RbScUSe₅ (rubidium scandium uranium selenide) (Cmcm)
functional: ML-r²SCAN+rVV10
effective mass of electrons: 7 m_e

amorphous Ge₀.₃₆Si₀.₁₅Te₀.₁₆Se₀.₃₃
functional: ML-r²SCAN+rVV10
remark: a learned potential made the glass
E: 29 GPa

CsYHgSe₃ (cesium yttrium mercury selenide) (Cmcm)
functional: ML-DFT-HSE06
ε_inf: 5.5

Na₂WF₆ (sodium tungsten fluoride) (P4₂/mnm)
functional: ML-r²SCAN+U
valence-band hole effective mass: 19 m_e

amorphous Sb23Ga5As10Se62
functional: ML-r²SCAN+D3
remark: a learned potential made the glass
formation energy: -0.2 eV atom⁻¹

Cu(001) on ThO2(110) (fluorite structure)
functional: ML-r²SCAN+rVV10 with HSE06 band edges
n-type Schottky barrier height: 3.0 eV

CaCd₂Te₃ (calcium cadmium telluride) (Cmc2₁), (110) surface
functional: ML-DFT-r2SCAN
ionization energy: 5.8 eV

BaAgAs (P63/mmc)
functional: ML-r²SCAN+rVV10
K0: 54 GPa

NbSi₂(0001) covered by Cu(001)
functional: ML-r²SCAN+rVV10
remark: this method failed a lab check
interfacial work of separation: 3.5 J m⁻²

W(AsF₆)₂ (P1̄)
functional: ML-r²SCAN+rVV10 and HSE06
static dielectric constant κ: 5.9

amorphous yttrium hafnium oxynitride (Hf/(Y+Hf) = 0.42, N/(N+O) = 0.15)
functional: ML-DFT-r2SCAN
remark: a learned potential made the glass
static k value: 20

P3121 Te(10-10) on Cmcm Al2TiO5(010)
functional: ML-r²SCAN+rVV10 with HSE06 band edges
valence band offset Ev(film) − Ev(substrate): 4.0 eV